Surrogate-model predictions (not simulated directly)

ML-r²SCAN+rVV10 predicts that the (001) face of SiSb$_{2}$TeSe$_{9}$ [P1] has an ionisation energy of 5.7 eV.
ML-DFT-r2SCAN predicts that the (100) face of Zn$_{4}$P$_{6}$N$_{12}$S [I$\bar{4}$3m] has an ionisation energy of 5.5 eV.
ML-DFT-r2SCAN predicts that the (20$\bar{2}$1) face of BaSb$_{2}$O$_{6}$ [P$\bar{3}$1m] has an ionisation energy of 6.6 eV.
ML-DFT-r2SCAN gives the (210) surface of AcGaO3 [Pm-3m] an ionisation energy of 5.4 eV.
ML-DFT-r2SCAN predicts that the (001) surface of Sn2Ta2O7 [C2] has an ionisation energy of 5.3 eV.
ML-DFT-r2SCAN predicts that the (210) face of LiSrAs [Pnma] has an ionisation energy of 3.9 eV.
ML-r²SCAN+rVV10 gives the (011) face of SrHo$_{2}$S$_{4}$ [Pnma] (remark: 4f levels left out) an ionisation energy of 5.9 eV.
ML-DFT-r2SCAN predicts that the (010) face of AgZnInSe$_{3}$ [Cm] has an ionisation energy of 5.7 eV.
ML-DFT-r2SCAN gives the (10$\bar{1}$4) face of Gd$_{2}$(CN$_{2}$)$_{3}$ [R$\bar{3}$c] an ionisation energy of 5.9 eV.
ML-r²SCAN+rVV10 gives the (1-10) surface of RaYCuSe3 [P-1] an ionisation energy of 4.2 eV.
ML-DFT-r2SCAN predicts that the (011) face of Sb$_{2}$SO$_{8}$ [P2$_{1}$/c] has an ionisation energy of 8.2 eV.
ML-r²SCAN+U gives the (010) surface of Te3O8 [Cmmm] an ionisation energy of 7.8 eV.
ML-DFT-r2SCAN predicts that the (102) face of BaCdBiCl [P4/nmm] has an ionisation energy of 3.6 eV.
ML-r²SCAN+rVV10 gives the (110) face of C$_{30}$H$_{22}$ [P$\bar{1}$] an ionisation energy of 4.9 eV.
ML-r²SCAN+rVV10 predicts that the (11$\bar{1}$) face of Cs$_{2}$DyS$_{3}$ [C2/m] (remark: 4f levels left out) has an ionisation energy of 3.6 eV.
ML-r²SCAN+D4 gives the (11$\bar{1}$) face of Fe$_{4}$W$_{2}$O$_{9}$ [C2] an ionisation energy of 4.3 eV.
ML-r²SCAN+rVV10 gives the (110) surface of Cs3SbSe3 [P213] an ionisation energy of 3.9 eV.
ML-r²SCAN+rVV10 predicts that the (10-14) surface of NaTa3O8 [P63/mmc] has an ionisation energy of 7.2 eV.
ML-r²SCAN+rVV10 predicts that the (20$\bar{2}$1) face of ordered W$_{0.75}$Mo$_{0.25}$Se$_{2}$ [P$\bar{6}$m2] has an ionisation energy of 5.1 eV.
ML-r²SCAN+rVV10 gives the (110) surface of Rb4OCl2 [I-42d] an ionisation energy of 2.6 eV.
ML-r²SCAN+rVV10 gives the (102) surface of SrLa2ZnO5 [I4/mcm] an ionisation energy of 4.5 eV.
ML-r²SCAN+U+rVV10 predicts that the (010) surface of Li2GeO3 [Cmc21] has an ionisation energy of 6.6 eV.
ML-DFT-r2SCAN gives the (0001) face of ordered Ga$_{1.125}$Al$_{0.875}$O$_{3}$ [P$\bar{6}$2m] an ionisation energy of 6.7 eV.
ML-r²SCAN+rVV10 gives the (11$\bar{2}$1) face of Y$_{7}$As$_{3}$Se$_{6}$ [P$\bar{3}$1m] an ionisation energy of 4.8 eV.
ML-DFT-r2SCAN predicts that the (010) face of AgZnGaS$_{3}$ [Cm] has an ionisation energy of 6.0 eV.
ML-DFT-r2SCAN predicts that the (11$\bar{2}$0) face of Mg$_{3}$W$_{2}$Mo$_{3}$N$_{10}$ [R3m] has an ionisation energy of 3.9 eV.
ML-DFT-r2SCAN gives the (101) surface of Ba2SrZrH2O4 [P21/c] an ionisation energy of 4.1 eV.
ML-r²SCAN+rVV10 gives the (101) face of CsNaLiSb [Pmn2$_{1}$] an ionisation energy of 2.3 eV.
ML-DFT-r2SCAN gives the (010) face of KAlSiTe$_{4}$ [I222] an ionisation energy of 5.2 eV.
ML-DFT-r2SCAN gives the (100) face of CaSi$_{2}$O$_{5}$ [Pbam] an ionisation energy of 6.7 eV.
ML-DFT-r2SCAN predicts that the (110) face of Cd$_{2}$As$_{7}$I [P2$_{1}$3] has an ionisation energy of 5.3 eV.
ML-r²SCAN+rVV10 predicts that the (102) face of Rb$_{2}$InGaTe$_{4}$ [I$\bar{4}$2m] has an ionisation energy of 4.6 eV.